## Hf2Au6Zn (C2/m)
ML-DFT (r2SCAN) results
cohesion energy calculated with SO coupling: 4.33 eV/atom

## CuSc2O4 (I41/amd)
ML-DFT (r2SCAN) results
vibrational Helmholtz free energy at 600 K: -45 meV/atom